crystal & space group & case & method & remark & result \\
\hline
C$_{11}$H$_{12}$N$_{2}$Te & P-1, triclinic & - & ML-HSE06 & - & predicted band gap 2.67 eV \\
Y$_{3}$Ir$_{2}$(01-12) slab & R-3, rhombohedral & - & ML-r2SCAN & - & work function 3.09 eV \\
Mg2In3Sn11Ir7 & Pmma & - & ML-r2SCAN & - & predicted band gap 0.00 eV \\
Zn2GaPS2 & Cmc21 & - & ML-r2SCAN & - & bulk modulus 79 GPa \\
BaHf4(AsO4)6 & R-3 & - & ML-r2SCAN & - & bulk modulus 49.1 GPa \\
La$_{2}$YMg$_{4}$ & I-42m, tetragonal & - & ML-r2SCAN & - & formation energy -0.06 eV/atom \\
BaCa2FeO4F & I4/mcm & Se on F's site & ML-r2SCAN with HSE06 band edges & further charges may be stable & transition level above valence band (0/-1) 1.31 eV \\
RbTl4I5 & Immm & - & ML-HSE06 & - & predicted band gap 3.05 eV \\